Estimates, from a fitted model

Columns: ML-estimated electrical resistivity [microhm-centimetres]; ML-estimated volume per atom [Å³/atom]; ML-estimated Young's modulus E [GPa]; ML-estimated formation enthalpy per atom [eV/atom]; ML-estimated highest optical mode frequency [meV]
Cu9Ge4 (Cmcm) | 12.8 13.1 120 -0.03 30.2
CeZn₀.₇In₃.₃Pt intermetallic | 38.4 22 100 -0.63 24.5
cerium nickel rhodium arsenide (CeNi₁.₃₇₆Rh₀.₃₄₄As₂) | 120 17.5 140 -0.9 33.8
Ca₂Zr intermetallic (R3̄m) | 33.6 34 37 0.02 23.5
ZrB1.29Ga0.71 | 25.7 13.1 300 -0.8 83.7
iron palladium selenide (FePd₂Se₄) | 233 19.5 56 -0.33 32.5
rhodium selenide (Rh₆Se) | 33.2 14.5 240 -0.06 32.7
PtLu₂ intermetallic | 86 23 80 -1.0 20.9
B2 Er1 Ge1 Pt2 | 110 14.1 180 -0.70 95.9
manganese silicide (Mn₂Si) | 128 11.9 250 -0.33 51.8
calcium lead carbide (Ca₃PbC) | 214 26 80 -0.49 47.0
Y0.95Yb0.05 | 79 33 59 -0.07 19.1
Nd₂Pd₂Pb intermetallic | 53 24 77 -0.9 19.8
Ta2W5 | 7.7 16.4 340 -0.09 27.6
tin ruthenium arsenide (SnRu₂As₂) | 153 17.1 170 -0.31 36.9
Sr₃Ni₄Tl₁₃ intermetallic | 43.5 24 53 -0.18 21.0